Machine-learning estimates, not calculations

Q: What does ML-estimated r²SCAN+rVV10 give for a Mo (110)/NbAu₂ (112̄0) junction?
A: The work of interfacial separation is 4.98 J/m2.

Task: estimate the ML-estimated r²SCAN+rVV10 result for a Pt₂B (101̄0)/TiRu (110) junction.
Answer: work of interfacial separation 4.84 J/m2

Q: What does ML-estimated r²SCAN+rVV10 give for a PtSi (100)/Re (101̄0) junction?
A: The work of interfacial separation is 3.87 J/m2.

Q: What does ML-estimated r²SCAN+rVV10 give for a Si₃Ge (110) [diamond structure (100)]/IrP₃ (100) junction?
A: The work of interfacial separation is 2.24 J/m2.

Q: What does ML-estimated r²SCAN+rVV10 give for a MoP₂ (111)/LuRh₂ (111) junction?
A: The work of interfacial separation is 3.61 J/m2.

Q: What does ML-estimated r²SCAN+rVV10 give for a TbN (100)/MgAl₂O₄ (100) junction?
A: The work of interfacial separation is 2.01 J/m2.

Q: What does ML-estimated r²SCAN+rVV10 give for the rock salt-type NbC (001)/Y (0001) interface (remark: this method has passed no lab check, and failed one on pairs that react)?
A: The work of separation (WoS) is 2.86 J/m2.

Q: What does ML-estimated r²SCAN+rVV10 give for a NbIr (110)/NiSi (001) junction?
A: The work of interfacial separation is 4.35 J/m2.

Task: estimate the ML-estimated r²SCAN+rVV10 result for a CoGe (110)/Cr (100) junction.
Answer: work of interfacial separation 3.99 J/m2

Q: What does ML-estimated r²SCAN+rVV10 give for a NdZn (100)/Pd₄S (001) junction?
A: The work of interfacial separation is 4.03 J/m2.

Q: What does ML-estimated r²SCAN+rVV10 give for a V₃B₄ (110)/PtIn₂ (111) junction?
A: The work of interfacial separation is 2.11 J/m2.

Task: estimate the ML-estimated r²SCAN+rVV10 result for a ZrAl₃ (001)/orthorhombic BaTiO₃ (100) junction (remark: this method failed a lab check: work of separation).
Answer: work of interfacial separation 2.41 J/m2